Properties predicted by machine learning for possibly hypothetical materials

[ML-r2SCAN meta-GGA] Nb3Lu3Ge2O15 (No. 2): electronic dielectric constant = 4.97